{"formula": "Al3 Be2 Bi1 Mg1 O11", "sg": "P2_1, no. 4", "xc": "ML-HSE06", "predicted band gap [eV]": 2.98}
{"formula": "Cl4 Cs1 Cu2", "sg": "Fddd, no. 70", "xc": "ML-HSE06", "predicted band gap [eV]": 0.00}
{"formula": "Co1 Ti1 Zn1", "sg": "Pnma, no. 62", "xc": "ML-HSE06", "predicted band gap [eV]": 0.00}
{"formula": "K2ThCl6", "sg": "Pbcn", "xc": "ML-HSE06", "predicted band gap [eV]": 6.10}
{"formula": "Fe1 Po1 Se8 V2", "sg": "Cmmm, no. 65", "xc": "ML-HSE06", "predicted band gap [eV]": 0.00}
{"formula": "As1 Cd3 Sb1 Se6", "sg": "I-43m, no. 217", "xc": "ML-HSE06", "predicted band gap [eV]": 1.81}
{"formula": "Rh3GaTe2", "sg": "P63/mmc", "xc": "ML-HSE06", "predicted band gap [eV]": 0.00}
{"formula": "O22 Pt1 Sb2 V6", "sg": "Pbcm, no. 57", "xc": "ML-HSE06", "predicted band gap [eV]": 2.85}